Estimates, from a fitted model

For each compound: ML-estimated band gap [electronvolts]; ML-estimated bulk modulus [gigapascals]; ML-estimated Debye temperature [K]; ML-estimated heat of formation [eV/atom]
TeS$_3$ = 2.0, 14.3, 175, 0.00
Li$_2$MnGe$_2$Se$_6$ = 1.9, 32.5, 214, -0.73
Cd$_4$Sb$_2$Se = 0.46, 44.0, 162, -0.20
BaGeHgS$_{0.6}$Se$_{3.4}$ = 2.5, 31.8, 172, -1.0
Ba2CuMoO6 = 2.0, 113, 360, -2.4
CsGa5Cd4S10.8Se1.2 = 2.9, 39.3, 235, -0.9
PdFe$_2$O$_4$ (No. 122) = 1.3, 171, 442, -1.4
Ce$_2$W$_7$Cl$_2$O$_{17}$ = 1.6, 121, 333, -2.4
GaCuSeO = 1.6, 72, 256, -1.0
CsNb$_{0.95}$Ta$_{0.05}$N$_2$ = 2.2, 68, 271, -0.9
Sr$_{1.97}$Ba$_{0.03}$LuIrO$_6$ = 0.75, 160, 388, -2.6
Cs2MnSe4Sn = 1.9, 17.6, 139, -1.0
KSrH$_3$ = 4.7, 23.5, 331, -0.48
K0.03Na0.97NO2 = 3.1, 21.7, 299, -0.9
Sc$_{1.98}$La$_{0.02}$O$_3$ = 6.0, 188, 677, -4.0
FeGa$_3$S$_6$ = 2.3, 47.1, 301, -0.9